Estimates, from a fitted model

Columns: ML-estimated C11 [GPa]; ML-estimated volume per atom [Å³/atom]; ML-estimated incompressibility [GPa]
K2Sr2NiSe2O2 is 77, 23.1, 39.8
calcium monochloride is 67, 25.9, 32.5
Mn3Cr7O15 is 298, 10.09, 207
CaW0.93Mo0.07O4 is 145, 12.96, 83
Ag0.82Au0.18 is 140, 16.96, 115
zirconium trifluoride is 130, 16.37, 40.6
Sn0.9Ge0.1Se2 is 61, 27.0, 27.1
Ca2Zr2GaN5 is 276, 13.09, 150
cerium monocarbide is 146, 18.91, 88
VGePd is 213, 14.63, 151
Cs2SeBr6 is 19.3, 34.1, 14.1
Nb0.55Mo0.45 is 357, 16.71, 212
LaCo0.8836Fe0.0564 is 74, 23.4, 51
CePt5Rh is 292, 17.17, 200
Tm2Mn4NiGe2 is 165, 16.43, 96
Rb2SbAgCl6 is 40.3, 30.0, 24.8
SeBr6 [P-3m1] is 14.8, 33.4, 9.8
Mg0.2Be0.8O is 398, 7.55, 196
FeN4Br9 is 17.6, 29.5, 10.2
Ru0.35Au0.65 is 272, 15.71, 198
Hg2O8SeCl6 is 30.9, 20.0, 15.4
ZrSiS4 is 103, 21.9, 44.7
Cs2LaAgBr6 is 38.3, 36.9, 19.5
V0.34Ti0.66 is 143, 16.25, 114
Ta0.05W0.95 is 512, 15.87, 314
molybdenum monocarbide is 618, 10.25, 351
TiC0.8004Te0.0696 is 397, 11.59, 199
MgO0.9Te0.1 is 222, 11.17, 130
LiMnGe is 101, 15.44, 53
PPt3Br9 is 27.1, 28.7, 16.5
Y0.6Er0.4Ag is 103, 23.4, 72
Zr0.7Hf0.3 is 151, 23.0, 97